{"compound": "BaCu2Ga2", "space_group": "P4/nmm, No. 129", "method": "ML-DFT-r2SCAN", "sunlight absorbed by an opaque piece [%]": 33}